Q: What does ML-DFT-r2SCAN give for LiO6Ra3Sb [R-3c]?
A: The electron polaron effective mass is 0.60 m0.